Estimated by a model fitted to DFT

| Formula | Symmetry | System | Method | Kinetic barrier to long-range diffusion [eV] |
|---|---|---|---|---|
| SiC | P63mc | In_Si–V_Si complex, q = +1, 4H | surrogate r2SCAN | 6.53 |